Estimates, from a fitted model

For each compound: ML-estimated enthalpy of formation [eV/at.]; ML-estimated point of fusion [K]; ML-estimated volume per atom [Å³]
Ti2P3, -1.0 1681 15.41
C2 NdEu3O6, -3.5 2368 15.55
CoS0.534Te0.356, -0.38 1289 15.70
Ge3Ir, -0.11 1177 17.07
TiSiO4 (titanium orthosilicate) (I4_1/amd), -3.2 1796 9.97
CsIBr2 (cesium dibromoiodate(I)), -1.2 566 39.3
Ga3Ni, -0.31 802 15.43
GaH3N2, -0.36 766 9.88
BiS0.7Se0.3I, -0.39 802 30.6
Bi8O9, -1.1 1075 17.67
NaAs2, -0.32 814 25.2
TaAu2, -0.11 1771 16.82
HoTaS4, -1.6 1681 21.5
I4/mcm Tl5S3, -0.33 714 27.8
GdRu3, -0.11 1827 16.77
Pr3FeO6, -3.2 2121 14.72